According to ML-HSE06, monoclinic P6F15ClN2O [P2_1] has a predicted band gap of 6.6 eV.